BaGd2Si3O10 (P21/m), (111) surface, from the bulk band edges
functional: ML-HSE06 hybrid DFT
ionization energy: 7.59 eV

LaScO3(001) [Pnma] covered by CaGeN2(001) [I-42d]
functional: ML-r2SCAN+rVV10 with HSE06 band edges
valence offset (film less substrate): 1.76 eV

Ce8Lu7ScO28 (Fd-3m, No. 227), (1 1 0)-oriented surface
functional: ML-r2SCAN meta-GGA
ionization energy: 5.47 eV

AlSi3C3N (R3m, No. 160)
functional: ML-r2SCAN meta-GGA
predicted band gap: 1.99 eV

Mg3B6C8 (C2221)
functional: ML-r2SCAN meta-GGA
static permittivity: 13.3

La2B3Br (P-6m2, No. 187)
functional: ML-r2SCAN meta-GGA
phonon-limited resistivity at 300 K: 66 μΩ cm

amorphous 85.2SiO2–9.3Al2O3–5.5GeO2 (mol%)
functional: ML-r2SCAN+rVV10
remark: a learned potential made the glass
formation energy: -2.92 eV/atom

Sc2C(0001) [P-3m1] on a Cu2ZnSiTe4(001) [I-42m] substrate
functional: ML-r2SCAN+rVV10 with HSE06 band edges
remark: this method failed a lab check
electron barrier: 0.46 eV

amorphous S37As26Te37
functional: ML-r2SCAN+rVV10
remark: a learned potential made the glass
Young's modulus: 16.9 GPa

amorphous SiO2/HfO2 with a mixed-oxide dipole layer (75% Th, 25% Ba)
functional: ML-r2SCAN meta-GGA
remark: a learned potential made the glass; this method failed a lab check; the HfO2 is largely crystalline
threshold shift: -0.715 V

NbRh5Be2 (I4/mmm, No. 139)
functional: ML-r2SCAN meta-GGA
bulk modulus: 249 GPa

amorphous 48.1Ta2O5–28.1MgO–23.7TiO2 (mol%)
functional: ML-r2SCAN meta-GGA
remark: a learned potential made the glass
static dielectric constant: 18.9

amorphous Al0.49Si0.41Sr0.1O1.441N0.143
functional: ML-r2SCAN meta-GGA
remark: a learned potential made the glass
formation energy: -2.88 eV/atom

LiMn2O4 (P4332), (100) surface
functional: ML-r2SCAN+U
ionization energy: 5.32 eV

K4Mn3PtO6 (C2/m, No. 12)
functional: ML-r2SCAN meta-GGA
shear modulus: 26.7 GPa

Cr3C(001) [Pnma] on an Y3TaO7(110) [C222_1] substrate
functional: ML-r2SCAN+rVV10 with HSE06 band edges
remark: this method failed a lab check
electron barrier: 0.91 eV